Estimated by a model fitted to DFT

formula & method & work of separation [J/m2] \\
\hline
tetragonal copper dialuminide (110) deposited on monoclinic molybdenum dioxide (010) & ML-estimated r²SCAN+rVV10 & 2.35 \\
I4/mmm MoSi2(110) on Im-3m W(110) & ML-estimated r²SCAN+rVV10 & 5.09 \\